Surrogate-model predictions

## HfO2 [Pca21], La on Hf's site next to Se on O's site
ML-hybrid DFT (HSE06) results
binding energy (positive if they attract) (La_Hf(-1) + Se_O(-1) → La_Hf–Se_O(-2)): 0.29 eV

## monoclinic Ga2O3, (Li_{Ga} + v_{Ga}) complex
ML-estimated hybrid DFT (HSE06) results
binding energy (positive if they attract) (Fermi level at the conduction band's bottom): -1.68 eV

## Si, (Au_{Si} + Zn_{Si}) complex
estimated hybrid DFT (HSE06) results
binding energy (positive if they attract) (Au_Si(+1) + Zn_Si(0) → Au_Si–Zn_Si(+1)): 1.63 eV

## HfZrO4 [Pc, #7], (B_{Zr} + Ga_{Zr}) complex, an ordered alloy
estimated hybrid DFT (HSE06) results
binding energy (positive if they attract) (B_Zr(-1) + Ga_Zr(-1) → B_Zr–Ga_Zr(-2)): 0.28 eV

## 4H-SiC [P63mc, #186], (In_{Si} + Ti_{Si}) complex
ML-estimated hybrid DFT (HSE06) results
binding energy (positive if they attract) (In_Si(-1) + Ti_Si(0) → In_Si–Ti_Si(-1)): 0.06 eV

## bixbyite In2O3, (W_{In} + C_{i}) complex
ML-hybrid DFT (HSE06) results
binding energy (positive if they attract) (between neutral defects): 1.76 eV

## alpha-quartz SiO2 [P3221, #154], (Fe_{Si} + Ge_{Si}) complex
ML-hybrid DFT (HSE06) results
binding energy (positive if they attract) (Fe_Si(-1) + Ge_Si(-1) → Fe_Si–Ge_Si(-2)): -0.54 eV

## tetragonal GeO2, (Si_{Ge} + Be_{i}) complex
estimated hybrid DFT (HSE06) results
binding energy (positive if they attract) (Fermi level at mid-gap): 0.18 eV